# Values estimated by a neural network

Compound  Space group  Case  Theory  Remark  Result
MgBe2S3  Cc  S-site Bi  an ML model of the study of a defect (r²SCAN, against HSE06's band edges)  further charges may be stable  defect's formation energy in mid-gap, under the growth that favours it 2.4 eV
MgGeTeSe  P-1  Se-site O, at the chemical potential limit most favorable to the defect  ML-r²SCAN+rVV10 with HSE06 band edges  further charges may be stable  formation energy with Fermi level in mid gap 1.6 eV